Formula; Space group; System; Method; Remark; Defect formation energy E_f (EF at midgap, most favorable chemical potentials) [eV]
discandium trisulfide (Sc2S3); #70; Ge substitutional on S (GeS); an ML model of the study of a defect (r2SCAN, against HSE06's band edges, with one trapped carrier's self-interaction removed); further charges may be stable; 1.78